ML estimates for materials that may not exist:

Sr2Rh4InZn3 (space group P-4m2); ML-r2SCAN meta-GGA; reflectivity for light of wavelength 650 nm 61.1 %
O6 Ra2 Ru1 Ta1 (space group I4/m, #87); ML-r2SCAN meta-GGA; reflectivity for light of wavelength 650 nm 22.5 %
Ag1 Cu1 Pb2 (space group Amm2, #38); ML-r2SCAN meta-GGA; reflectivity for light of wavelength 650 nm 73.1 %
Sc8Zn3CuAu4 (space group R3m); ML-r2SCAN meta-GGA; reflectivity for light of wavelength 650 nm 46.2 %
Ag1 Au7 Ge4 Sn4 (space group Cm, #8); ML-r2SCAN meta-GGA; reflectivity for light of wavelength 650 nm 72.7 %
Ga4 Hf5 Nb5 Ta2 Y4 (space group R3m, #160); ML-r2SCAN meta-GGA; reflectivity for light of wavelength 650 nm 57.3 %
Ca5Zn4Al (space group P4/mmm); ML-r2SCAN meta-GGA; reflectivity for light of wavelength 650 nm 53.2 %
La4 S7 (space group I-42m, #121); ML-r2SCAN meta-GGA; reflectivity for light of wavelength 650 nm 13.1 %
Al1 Ge2 In1 Sr1 (space group P3m1, #156); ML-r2SCAN meta-GGA; reflectivity for light of wavelength 650 nm 45.9 %
CaPt5Sn2 (space group Immm); ML-r2SCAN meta-GGA; reflectivity for light of wavelength 650 nm 59.5 %
BaCaPtGe (space group R3m); ML-r2SCAN+rVV10; reflectivity for light of wavelength 650 nm 55.1 %
As5 Pt1 Ru4 (space group P4/mmm, #123); ML-r2SCAN meta-GGA; reflectivity for light of wavelength 650 nm 50.5 %
La1 Mg2 Sb2 (space group P-3m1, #164); ML-r2SCAN+rVV10; reflectivity for light of wavelength 650 nm 30.5 %
Ca2Au2S (space group C2/m); ML-r2SCAN meta-GGA; reflectivity for light of wavelength 650 nm 38.1 %
MgLaAl (space group R-3m); ML-r2SCAN meta-GGA; reflectivity for light of wavelength 650 nm 63.2 %
In1 Rh1 Sm1 (space group P-62m, #189); ML-r2SCAN meta-GGA; reflectivity for light of wavelength 650 nm 48.4 %
Al2 Nb1 (space group P63/mmc, #194); ML-r2SCAN meta-GGA; reflectivity for light of wavelength 650 nm 53.7 %
La1 Pt2 Zn9 (space group I41/amd, #141); ML-r2SCAN meta-GGA; reflectivity for light of wavelength 650 nm 64.1 %
Cu2 Hf10 In1 Ti5 Y12 (space group P-3m1, #164); ML-r2SCAN meta-GGA; reflectivity for light of wavelength 650 nm 56.2 %
Au6MgIr (space group P4/mmm); ML-r2SCAN meta-GGA; reflectivity for light of wavelength 650 nm 67.1 %
Au3 Ca3 Co2 (space group Cmcm, #63); ML-r2SCAN meta-GGA; reflectivity for light of wavelength 650 nm 57.9 %
Au2 Lu1 Mg1 Sn2 (space group P-4m2, #115); ML-r2SCAN meta-GGA; reflectivity for light of wavelength 650 nm 41.8 %
Bi4 Ga12 In1 (space group Im-3, #204); ML-r2SCAN meta-GGA; reflectivity for light of wavelength 650 nm 76.4 %
B7 Ni1 Zr3 (space group Cmcm, #63); ML-r2SCAN meta-GGA; reflectivity for light of wavelength 650 nm 50.1 %